Predictions of a model fitted to DFT for real and hypothetical materials:

At the ML-r²SCAN+rVV10 level, CaCoAs2P2Ru4 in Amm2 shows a K_0 of 163 GPa.
According to ML-r²SCAN+rVV10 with HSE06 band edges, the Pd2Si(10-10) (P-62m)/AlTaO4(010) (Pbcn) interface (remark: this method failed a lab check) has an n-type Schottky barrier of 1.06 eV.
At the ML-HSE06 hybrid DFT level, amorphous Mg51Si41Sc8 oxide (remark: a learned potential made the glass) shows an estimated electronic band gap taking tail states into account of 5.43 eV.
According to ML-r2SCAN meta-GGA, ordered YGa2.5Al0.5 in I4/mmm has a resistivity ρ at 300 K of 14.9 micro-ohm cm.
At the ML-r²SCAN+rVV10 level, glassy Si28.8Sr13.6O30.5N27.1 (remark: a learned potential made the glass) shows an E of 100 GPa.
According to ML-r²SCAN and r²SCAN+rVV10, Sr2CaSb2 in Cmc21 has an ε_inf of 7.57.
At the ML-evGW0 level, Zn16Si8O31S in P1 shows an estimated energy gap of 5.47 eV.
According to ML-RPBE, the (1 1 0) surface plane of Ru2GaGe in Fm-3m has an E_ad of H using RPBE of -0.24 eV.